Machine-learning estimates, not calculations

hexagonal gallium(III) nitride, $\mathrm{Ag_{Ga}}$–$\mathrm{Mn_{i}}$; ML-predicted HSE06 hybrid DFT (remark: shallow levels aren't counted); charge-state transition level (0/−1) referenced to the VBM: 2.67 eV
baddeleyite-type hafnia, $\mathrm{W_{Hf}}$–$\mathrm{Be_{i}}$; ML-estimated HSE06 hybrid DFT; E$_{bind}$ (($\mathrm{W_{Hf}}$–$\mathrm{Be_{i}}$) (q = -1) from $\mathrm{W_{Hf}}$ (q = -1) + $\mathrm{Be_{i}}$ (q = 0), positive means attraction): 0.76 eV
zinc-blende ZnS (No. 216), $\mathrm{Zr_{i}}$ diffusion, charge state +2; ML-r2SCAN meta-GGA; migration barrier: 1.26 eV
beta-silicon nitride, $\mathrm{O_{N}}$–$\mathrm{Cr_{i}}$; surrogate HSE06 hybrid DFT; E$_{bind}$ (E$_F$ at midgap, positive means attraction): 0.21 eV
4H-SiC (P63mc), Al on C's site next to O on C's site; surrogate HSE06 hybrid DFT (remark: shallow levels aren't counted); charge-state transition level (0/−1) referenced to the VBM: 2.48 eV
MgO (Fm-3m), Zr on Mg's site next to interstitial N; ML-HSE06 hybrid DFT; E$_{bind}$ (($\mathrm{Zr_{Mg}}$–$\mathrm{N_{i}}$) (q = +1) from $\mathrm{Zr_{Mg}}$ (q = +2) + $\mathrm{N_{i}}$ (q = -1), positive means attraction): 1.81 eV
zinc-blende Si$_{0.5}$Ge$_{0.5}$, $\mathrm{P_{Ge}}$–$\mathrm{S_{Ge}}$, chemically ordered alloy; estimated HSE06 hybrid DFT; E$_{bind}$ (($\mathrm{P_{Ge}}$–$\mathrm{S_{Ge}}$) (q = +3) from $\mathrm{P_{Ge}}$ (q = +1) + $\mathrm{S_{Ge}}$ (q = +2), positive means attraction): -0.57 eV
monoclinic zirconium dioxide, $\mathrm{Hf_{Zr}}$–$\mathrm{S_{O}}$; estimated HSE06 hybrid DFT (remark: shallow levels aren't counted); charge-state transition level (+2/0) referenced to the VBM: 1.95 eV
zircon (ZrSiO$_4$), $\mathrm{C_{Si}}$–$\mathrm{P_{O}}$; surrogate HSE06 hybrid DFT; E$_{bind}$ (($\mathrm{C_{Si}}$–$\mathrm{P_{O}}$) (q = +3) from $\mathrm{C_{Si}}$ (q = 0) + $\mathrm{P_{O}}$ (q = +3), positive means attraction): 3.38 eV
orthorhombic yttrium trifluoride (No. 62), $\mathrm{Zr_{i}}$ diffusion, charge state 0; estimated r2SCAN meta-GGA; migration barrier: 1.02 eV
tetragonal STO (No. 140), chlorine–vacancy pair moving on the oxygen sublattice, charge state +1; ML-predicted HSE06 hybrid DFT; migration barrier: 2.2 eV
2H-tungsten diselenide, $\mathrm{In_{W}}$–$\mathrm{In_{W}}$; ML-predicted HSE06 hybrid DFT (remark: shallow levels aren't counted); charge-state transition level (−1/−2) referenced to the VBM: 0.61 eV
sinoite (disilicon dinitride oxide), $\mathrm{F_{N}}$–$\mathrm{W_{Si}}$; estimated HSE06 hybrid DFT (remark: shallow levels aren't counted); charge-state transition level (+1/0) referenced to the VBM: 3.03 eV
diamond-cubic silicon (No. 227), $\mathrm{Cd_{i}}$ diffusion, charge state 0; estimated HSE06 hybrid DFT; migration barrier: 0.93 eV
wurtzite aluminum nitride (No. 186), $\mathrm{C_{N}}$–$\mathrm{Fe_{Al}}$; estimated HSE06 hybrid DFT (remark: shallow levels aren't counted); charge-state transition level (−1/−2) under the CBM: 1.14 eV
monoclinic IGZO (No. 10), $\mathrm{Be_{Zn}}$–$\mathrm{V_{Zn}}$, chemically ordered alloy; ML-HSE06 hybrid DFT; E$_{bind}$ (($\mathrm{Be_{Zn}}$–$\mathrm{V_{Zn}}$) (q = -2) from $\mathrm{Be_{Zn}}$ (q = 0) + $\mathrm{V_{Zn}}$ (q = -2), positive means attraction): 0.17 eV
zinc-blende aluminum arsenide (No. 216), $\mathrm{N_{As}}$–$\mathrm{V_{As}}$; surrogate HSE06 hybrid DFT; E$_{bind}$ (neutral defects, positive means attraction): 0.33 eV
cubic scandia, $\mathrm{Ga_{Sc}}$–$\mathrm{Na_{i}}$; surrogate HSE06 hybrid DFT (remark: shallow levels aren't counted); charge-state transition level (+2/+1) referenced to the VBM: 0.2 eV
zinc-blende cadmium telluride (No. 216), $\mathrm{Pd_{i}}$ diffusion, charge state 0; surrogate r2SCAN meta-GGA; migration barrier: 0.48 eV
cubic calcium fluoride (No. 225), defect pair of yttrium incorporated on the calcium sublattice and vanadium at an interstitial site; ML-estimated HSE06 hybrid DFT (remark: shallow levels aren't counted); charge-state transition level (+1/0) under the CBM: 1.65 eV
c-boron nitride, $\mathrm{C_{N}}$–$\mathrm{Sb_{B}}$; estimated HSE06 hybrid DFT (remark: shallow levels aren't counted); charge-state transition level (0/−1) referenced to the VBM: 4.8 eV
anatase TiO2 (I41/amd), Al on Ti's site next to interstitial Mn; ML-estimated HSE06 hybrid DFT; E$_{bind}$ (($\mathrm{Al_{Ti}}$–$\mathrm{Mn_{i}}$) (q = +4) from $\mathrm{Al_{Ti}}$ (q = -1) + $\mathrm{Mn_{i}}$ (q = +5), positive means attraction): 1.16 eV
diamond-cubic germanium, $\mathrm{N_{Ge}}$–$\mathrm{C_{i}}$; ML-HSE06 hybrid DFT (remark: shallow levels aren't counted); charge-state transition level (0/−1) referenced to the VBM: 0.52 eV
Y2O3 (Ia-3), Se migration by the vacancy mechanism, bixbyite, on O's site, paired with a vacancy of O, charge +2; ML-estimated r2SCAN meta-GGA; migration barrier: 2.1 eV
monoclinic ordered Hf$_{0.5}$Zr$_{0.5}$O$_2$ (No. 7), $\mathrm{La_{Hf}}$–$\mathrm{Zr_{i}}$, chemically ordered alloy; ML-HSE06 hybrid DFT; E$_{bind}$ (($\mathrm{La_{Hf}}$–$\mathrm{Zr_{i}}$) (q = -4) from $\mathrm{La_{Hf}}$ (q = -1) + $\mathrm{Zr_{i}}$ (q = -2) + e⁻, positive means attraction): 0.29 eV
rhombohedral LaAlO3 (R-3c), interstitial Be next to interstitial F; estimated HSE06 hybrid DFT; E$_{bind}$ (neutral defects, positive means attraction): 4.07 eV
diamond (carbon), $\mathrm{B_{C}}$–$\mathrm{Mo_{C}}$; ML-estimated HSE06 hybrid DFT; E$_{bind}$ (($\mathrm{B_{C}}$–$\mathrm{Mo_{C}}$) (q = 0) from $\mathrm{B_{C}}$ (q = -1) + $\mathrm{Mo_{C}}$ (q = +1), positive means attraction): 1.57 eV
zinc-blende gallium(III) arsenide (No. 216), $\mathrm{As_{Ga}}$–$\mathrm{F_{i}}$; ML-estimated HSE06 hybrid DFT; E$_{bind}$ (E$_F$ at the CBM, positive means attraction): 0.35 eV
alpha-quartz SiO2 (P3221), P on Si's site next to S on O's site; ML-HSE06 hybrid DFT; E$_{bind}$ (($\mathrm{P_{Si}}$–$\mathrm{S_{O}}$) (q = +2) from $\mathrm{P_{Si}}$ (q = +1) + $\mathrm{S_{O}}$ (q = +1), positive means attraction): -1.28 eV
zinc-blende InP (F-43m), B on In's site next to Na on In's site; surrogate HSE06 hybrid DFT; E$_{bind}$ (E$_F$ at the VBM, positive means attraction): 0.43 eV
rock-salt tantalum monocarbide (No. 225), chromium–vacancy pair moving on the carbon sublattice; estimated r2SCAN meta-GGA; migration barrier: 4.33 eV
wurtzite beryllia, $\mathrm{Nb_{Be}}$–$\mathrm{Te_{O}}$; surrogate HSE06 hybrid DFT; E$_{bind}$ (($\mathrm{Nb_{Be}}$–$\mathrm{Te_{O}}$) (q = +3) from $\mathrm{Nb_{Be}}$ (q = +3) + $\mathrm{Te_{O}}$ (q = 0), positive means attraction): 1.32 eV